{"formula": "CeTiSe₃", "sg": "#99", "xc": "ML-DFT-r2SCAN", "intraband plasma energy at the r2SCAN level [eV]": 1.58}
{"formula": "Y₄In₄Ru₃Pt₂", "sg": "#115", "xc": "ML-DFT-r2SCAN", "intraband plasma frequency [eV]": 2.78}
{"formula": "FePt₄Ag", "sg": "#123", "xc": "ML-DFT-r2SCAN", "intraband plasma frequency [eV]": 6.46}
{"formula": "MgMn₆As₄", "sg": "#187", "xc": "ML-DFT-r2SCAN", "intraband plasma frequency [eV]": 1.89}
{"formula": "Y₆CoAs₂", "sg": "#44", "xc": "ML-DFT-r2SCAN", "intraband plasma frequency [eV]": 1.37}
{"formula": "CoNiIrGa", "sg": "#216", "xc": "ML-DFT-r2SCAN", "intraband plasma frequency [eV]": 5.27}
{"formula": "Sr₂Zr₂As₂OF₂", "sg": "#139", "xc": "ML-DFT-r2SCAN", "intraband plasma frequency [eV]": 2.11}
{"formula": "ordered Ba₀.₂₅Sr₀.₂₅Ca₀.₅", "sg": "#99", "xc": "ML-DFT-r2SCAN", "intraband plasma frequency [eV]": 2.08}